ML-r2SCAN gives crystalline W₃BaC₄ in contact with a-ZrO₂ (remark: a learned potential made the glass) an unrelaxed W_ad of 1.89 J/m2. ML-r2SCAN gives crystalline Nb₃ScN₄ in contact with a-HfO₂ (remark: a learned potential made the glass) an unrelaxed W_ad of 2.00 J/m2. ML-r2SCAN gives Ni₃Mg in contact with a-SiO₂ (remark: a learned potential made the glass) an unrelaxed W_ad of 1.21 J/m2. ML-r2SCAN gives HfMg in contact with a-HfO₂ (remark: a learned potential made the glass) an unrelaxed W_ad of 2.37 J/m2. ML-r2SCAN predicts that Cr₃Zr in contact with a-HfO₂, with 2 interfacial O atoms per nm² (remark: a learned potential made the glass) has an unrelaxed W_ad of 3.44 J/m2. ML-r2SCAN predicts that BaCr on amorphous HfO2 (remark: a learned potential made the glass) has an unrelaxed W_ad of 2.43 J/m2. ML-r2SCAN predicts that largely disordered PtPd in contact with a-ZrO₂ (remark: a learned potential made the glass) has an unrelaxed W_ad of 1.32 J/m2. ML-r2SCAN predicts that crystalline TaReN₂ in contact with a-HfSiO₄ (remark: a learned potential made the glass) has an unrelaxed W_ad of 1.00 J/m2. ML-r2SCAN predicts that PbRe in contact with a-HfO₂, with 4.5 interfacial O atoms per nm² (remark: a learned potential made the glass) has an unrelaxed W_ad of 1.67 J/m2. ML-r2SCAN predicts that Mn₃Pd in contact with a-ZrO₂, with 7 interfacial O atoms per nm² (remark: a learned potential made the glass) has an unrelaxed W_ad of 2.68 J/m2. ML-r2SCAN predicts that Fe₃Be in contact with a-ZrO₂ (remark: a learned potential made the glass) has an unrelaxed W_ad of 2.73 J/m2. ML-r2SCAN gives LaNb in contact with a-HfSiO₄ (remark: a learned potential made the glass) an unrelaxed W_ad of 2.30 J/m2. ML-r2SCAN predicts that Al₃Pt in contact with a-SiO₂ (remark: a learned potential made the glass) has an unrelaxed W_ad of 0.90 J/m2. ML-r2SCAN predicts that La3Cr on amorphous Al2O3 (remark: a learned potential made the glass) has an unrelaxed W_ad of 3.05 J/m2. ML-r2SCAN predicts that crystalline NbPd in contact with a-ZrO₂, with 4.5 interfacial O atoms per nm² (remark: a learned potential made the glass) has an unrelaxed W_ad of 3.43 J/m2. ML-r2SCAN predicts that Fe₃Mo in contact with a-SiO₂ (remark: a learned potential made the glass) has an unrelaxed W_ad of 1.66 J/m2.